Surrogate-model predictions

Compound & Space group & System & Method & Result \\
\hline
rutile SnO2 & P42/mnm & extra Cl atom between lattice sites paired with La substituting for Sn at nearest-neighbour distance & ML-HSE06 & charge-conserving binding energy for La_Sn(+1) + Cl_i(+1) → La_Sn–Cl_i(+2) 0.78 eV \\
hexagonal La2O3 & P-3m1 & interstitial Li next to interstitial O & estimated HSE06 & fixed-charge binding energy (q = +2) -0.02 eV \\
tungstenite (WS2) & P63/mmc & nearest-neighbour pair of the B_W substitutional defect and As occupying one W site & surrogate HSE06 & association energy for As_W(-1) + B_W(-2) → As_W–B_W(-3) -0.73 eV \\
zincite (ZnO) & - & Y occupying one Zn site next to the F_i defect & ML-estimated HSE06 & binding energy (positive if they attract) (between neutral defects) 2.97 eV \\
monoclinic ZrO2 & - & Mg_Zr substitutional defect directly beside one As atom in place of a host Zr atom & ML-estimated HSE06 & binding energy evaluated at mid-gap 0.72 eV \\
zinc-blende GaSb & F-43m & extra Na atom between lattice sites with Y occupying one Ga site as its nearest neighbour & ML-predicted HSE06 & binding energy (positive if they attract) (Fermi level at mid-gap) 0.11 eV \\
In0.5Ga0.5As, with In and Ga in alternate (001) planes (the real alloy is mostly random) & - & Ga monovacancy adjacent to Na on the In sublattice & ML-estimated HSE06 & complex binding energy with E_F at the valence band's top 1.06 eV \\
tetragonal SrTiO3 & - & Fe on the Ti sublattice with Fe substituting for Ti as its nearest neighbour & surrogate HSE06 & binding energy (positive if they attract) (between neutral defects) 0.24 eV \\
cubic Sc2O3 & Ia-3 & Li on the Sc sublattice paired with the Al_Sc substitutional defect at nearest-neighbour distance & ML-predicted HSE06 & energy gain upon Al_Sc(0) + Li_Sc(+1) → Al_Sc–Li_Sc(+1) 0.79 eV \\
cubic BAs & F-43m & Be_B-O_As pair & estimated HSE06 & binding energy (positive if they attract) (Be_B(-1) + O_As(0) → Be_B–O_As(-1)) 1.19 eV \\
zinc-blende GaAs & F-43m & nearest-neighbour configuration of the Nb_Ga substitutional defect and the As-on-Ga substitution & ML-estimated HSE06 & binding energy of the neutral pair 0.33 eV \\
zinc-blende AlAs & - & Ag_Al-V_Al pair & ML-predicted HSE06 & pair binding energy at total charge -3 0.06 eV \\
wurtzite GaN & - & Nb on the Ga sublattice and the Hf_Ga substitutional defect on neighbouring sites & surrogate HSE06 & complex binding energy with E_F at mid-gap -0.75 eV \\
4H-SiC & - & Cl_Si-F_C pair & estimated HSE06 & pair binding energy (Cl_Si(-1) + F_C(0) → Cl_Si–F_C(-1)) 3.73 eV \\
alpha-Al2O3 & - & Sn on Al's site next to Zr on Al's site & ML-HSE06 & binding energy (attraction positive) for Sn_Al(+1) + Zr_Al(+1) → Sn_Al–Zr_Al(+2) -0.39 eV \\
HfZrO4 & Pc & Li on the Zr sublattice in the first coordination shell of Ti substituting for Hf, an ordered alloy & ML-predicted HSE06 & binding energy (positive if they attract) (Fermi level at the conduction band's bottom) -0.8 eV \\